# Estimates from a network trained on simulations for possibly hypothetical materials (not first-principles results)

Compound, Symmetry, Case, Functional, Remark, VBM depth below vacuum [eV]
(101̄4) beta-TeO₃ surface, -, from the bulk band edges, ML-DFT-r2SCAN, -, 9.17
(112) W₂PrTlO₈ surface, No. 126, from the bulk band edges, ML-DFT-HSE06, 4f levels left out, 7.66
(110) ordered Mg₀.₅Zn₀.₅O surface, No. 26, from the bulk band edges, ML-DFT-r2SCAN, -, 6.16
CaBe2N2, P-3m1, "(01-14) surface, from the bulk band edges", ML-DFT-r2SCAN, -, 3.28
(010) C₁₄H₈Cl₂N₂O₄ surface, No. 2, from the bulk band edges, ML-r2SCAN+rVV10, -, 5.71
BaRaTiSe4, P21/m, "(10-1) surface, from the bulk band edges", ML-DFT-HSE06, -, 4.82
SrScO(AsO4), C2/c, "(001) surface, from the bulk band edges", ML-DFT-HSE06, -, 6.84
(010) Zr₂RaBr₁₀ surface, No. 15, from the bulk band edges, ML-DFT-HSE06, -, 7.64
(001) PdVSrS₆ surface, No. 15, from the bulk band edges, ML-DFT-HSE06, -, 4.53
TmNbO4, P2/c, "(111) surface, from the bulk band edges", ML-DFT-HSE06, 4f levels left out, 8.20
(001) Ti₃Li₄TeO₁₁ surface, No. 11, from the bulk band edges, ML-DFT-HSE06, -, 7.63
(100) Tl₂Ca₃P₄ surface, No. 15, from the bulk band edges, ML-DFT-r2SCAN, -, 3.54